Estimates for ideal, clean interfaces

compound  functional  work of separation [J/m²]
Pt₃Si(101̄) covered by MnPt(110)  ML-predicted r2SCAN+rVV10  3.3
Rb₂HgO₂(001) covered by CuInSe₂(101)  ML-predicted r2SCAN+rVV10  0.2